Estimates for ideal, clean interfaces

| Compound | Method | Remark | Work of separation [J/m²] |
|---|---|---|---|
| F-43m GaAs(100) on Pnma GeSe(001) | ML-predicted r²SCAN+rVV10 | - | 0.74 |
| Cmcm LaRh(010) on Pnma CaSnO3(010) | ML-predicted r²SCAN+rVV10 | this method failed a lab check: work of separation | 3.24 |